## monolayer WSSe (Se side down) on TiN(100)
ML-r2SCAN+rVV10 with HSE06 band edges results
remark: this method failed a lab check
Schottky barrier Φn: 0.3 eV